Estimated by a model fitted to DFT

At the ML-HSE06 level, a N atom occupying an O site next to a Ni interstitial in m-HfO2 (remark: shallow levels aren't counted) shows a ε(+5/+4) referenced to the valence band edge of 0.9 eV.